Machine-learning estimates, not calculations

## monoclinic HfO2, Cr at an interstitial site and an extra N atom between lattice sites on neighbouring sites
ML-estimated HSE06 results
binding energy, neutral complex from neutral partners: 2.52 eV